- ZnTe/In0.8125Ga0.1875P on GaSb(001): ML-HSE06 with spin–orbit coupling (remark: this method failed a lab check) electron barrier from the first layer into the second -1.10 eV
- ZrTi2CuN2 [P63/mmc]: ML-HSE06 estimated band gap 0.00 eV